NaSbO3/K0.5Ag0.5Ta0.75Sb0.25O3 heterojunction, coherently strained to (001)-oriented SrSnO3 by an ML model of a dielectric-dependent hybrid with spin–orbit coupling (remark: this method failed a lab check) => conduction band discontinuity ΔEc (positive if higher in K0.5Ag0.5Ta0.75Sb0.25O3) 1.54 eV
C2HfISc2 in P6_3/mmc by ML-rev-vdW-DF2 => estimated band gap 0.00 eV
Ti(0001) in contact with SiO2(0001) (quartz type) by ML-r2SCAN+rVV10 with HSE06 band edges => electron Schottky barrier 2.12 eV
MnO6ScY2 in P2_1/c by ML-r2SCAN+U => formation energy from the elements -3.48 eV/atom
In4P7Sr3 in Immm by ML-r²SCAN => ħω_p (r²SCAN) 2.41 eV
Ag(001) in contact with scheelite-structured CaMoO4(112) by ML-r2SCAN+rVV10 with HSE06 band edges => electron Schottky barrier 0.63 eV
non-crystalline Ge–As–Se (9 at.% Ge, 21 at.% As and 70 at.% Se) by ML-r2SCAN+D3 (remark: a learned potential made the glass) => energy of formation -0.05 eV/atom
amorphous SiO2/HfO2 with an oxide layer of U, at 3.6×10¹⁴ cations/cm² by ML-r²SCAN (remark: a learned potential made the glass; this method failed a lab check; the HfO2 is largely crystalline) => shift in threshold voltage -0.257 V